Predictions of a model fitted to DFT (not simulated directly):

When Ca5 O13 Sc3 in P1, triclinic is calculated with ML-r²SCAN, the net spin moment is 0.042 μ_B/atom.